Please note that all values here are machine-learned estimates of the indicated method's results, not actual calculations or measurements. Some random noise has been added.

Evaluating the interface segregation energy (lowest-energy interface site minus semiconductor bulk site) for a single Se atom replacing Si at the interface of lanthanum monogermanide on silicon(110) (remark: an idealized interface) with ML-r2SCAN gives about -2.9 eV.
We report the ML-HSE06 overall cluster binding energy (all species neutral, positive when more stable than the fully separated parts) for a cluster of two C and one N substituted next to a vacancy in diamond-cubic Ge (Fd-3m) as 2.46 eV.
What does ML-HSE06 give for the E_bind (positive = bound) for neutral pair from neutral constituents of a vacancy of Si next to Mg on Si's site in Si2N2O (Cmc21)? about 2.46 eV.
Using ML-HSE06, we find that the Eb (neutral defects, energy cost of separating the pair) for the complex formed by hafnium in an interstitial position and vanadium in an interstitial position in 4H-SiC (#186) is 2.4 eV.
With the ML-HSE06 functional, the association energy (neutral pair from neutral constituents, positive if bound) for the v_Zr–Se_O complex in HfZrO4 (hafnium zirconium oxide) (No. 7, long-range-ordered alloy) works out to 5.8 eV.
For the Ga-P pair (Ga_{Al}–P_{O}) in θ-Al2O3, ML-HSE06 gives the binding energy (positive if they attract) (between neutral defects) as 0.06 eV.
Modelling an extra Cl atom between lattice sites at the Pt3Si/SiGe(100) interface (remark: an idealized interface) with ML-r2SCAN, one finds that the bulk-to-interface segregation energy is -1.25 eV.
Going by ML-HSE06, the neutral complex binding energy for the nearest-neighbour configuration of a single vanadium atom replacing W and In substituting for W in tungsten diselenide monolayer should be 0.86 eV.
According to ML-HSE06, the complex binding energy (positive if bound) for neutral defects for a defect pair of interstitial Co and an As vacancy in CuAu-I ordered In₀.₅Ga₀.₅As (an ordered alloy) equals about 1.52 eV.
The binding energy of the added interstitial obtained with ML-HSE06 for the complex formed when the vanadium interstitial joins a vacancy with one Sb on neighbouring lattice sites in diamond-cubic Ge (remark: all defects neutral) is 3.3 eV.
ML-r2SCAN relaxed work of separation (cost per unit area of detaching the film, with the impurity on the more favourable face) for the nickel(001)/yttrium orthosilicate (-111) (X2 oxyorthosilicate structure) interface after the addition of a sheet density of 6.6e14 S atoms per cm² (remark: not checked against measurements): 0.12 J m⁻².
According to ML-r2SCAN, the work of separation (relaxed separated slabs minus the joined interface, per unit area, with the impurity on its preferred side) for molybdenum(110)/tantalum nitride (001) (rock salt structure) with 2.1 atoms of H per square nanometre between film and substrate (remark: not checked against measurements) equals 3.10 J m⁻².
The ML-HSE06 result for the defect binding energy (pair and separate parts all uncharged, positive means bound) of a single Zr atom replacing Mo adjacent to the W-on-Mo substitution in molybdenum disulfide monolayer is about 0.7 eV.
In this work, the binding energy (positive if they attract) (between neutral defects) for a complex of a substitutional yttrium impurity and the zinc interstitial in diamond cubic elemental silicon (#227) at the ML-HSE06 level is about 2.3 eV.
The ML-HSE06 value of the binding energy (positive if they attract) (between neutral defects) for Li in an interstitial position paired with O at the As position (Liᵢ–O_As) in AlAs (aluminum arsenide) is about 0.5 eV.
Here the work of separation for iridium(111) on Sr-terminated strontium hafnate (010) (orthorhombic perovskite structure) with Ti at a coverage of 3/4 ML where the two meet (remark: this method failed a lab check: a work of adhesion's change between two substrates) is given by ML-r²SCAN+rVV10 as 1.9 J m⁻².
With ML-r2SCAN, the segregation energy per atom (most stable interface position minus a position inside the semiconductor) for Be on the Ge sublattice at the interface of NbIr3 on germanium(100) (remark: an idealized interface) is -1.09 eV.
Note that the ML-r²SCAN+rVV10 work of adhesion (energy per area to part the interface into relaxed surfaces, leaving the impurity where the energy is lower) for palladium(111) deposited over O at an areal density of 8.3 nm^-2 on Pt-terminated PtCoO2(0001) (delafossite structure) (remark: this method has passed no lab check, and failed one on pairs that react) is 3.3 J m⁻².
